Machine-learning estimates (not simulated directly)

ML-r2SCAN+rVV10 with HSE06 band edges predicts that the AlNbO4(20-1)/Ge(111) interface has a valence offset (film less substrate) of -2.97 eV.